Estimated by a model fitted to DFT

When Cmcm TaB(010) on P-3m1 Ta2C(0001) is calculated with ML-r²SCAN+rVV10, the interface separation energy is 6.3 J m-2. When a film of Fm-3m YSb(100) on Fm-3m KCl(100) is calculated with ML-r²SCAN+rVV10 (remark: this method failed a lab check: work of separation), the interface separation energy is 0.5 J m-2. We ran ML-r²SCAN+rVV10 on a film of Pm-3m LiTl(110) on R-3m CuInO2(01-12) (remark: this method failed a lab check: work of separation) and found that its interface separation energy is 1.2 J m-2. When a film of Fm-3m PbSe(100) on Fm-3m Mg2Ge(110) is calculated with ML-r²SCAN+rVV10, the interface separation energy is 1.1 J m-2.